ML-r2SCAN predicts that Hf<sub>2</sub>Cu<sub>2</sub>SiSb in I-42d (remark: without LO-TO splitting) has a highest phonon wavenumber at q = 0 (without LO–TO splitting) of 323 cm^-1.

ML-r2SCAN predicts that the CaLu/a-ZrO<sub>2</sub> interface, with 2 interfacial O atoms per nm² (remark: a learned potential made the glass; this method failed a lab check) has an effective work function of the metal on the dielectric of 3.5 eV.

ML-HSE06 predicts that La3AlSb2S11 in Pc has a predicted band gap of 2.3 eV.

ML-r2SCAN gives Ti at infinite dilution in gold in Fm-3m an E<sub>sol</sub> relative to the pure solute element of -1.2 eV.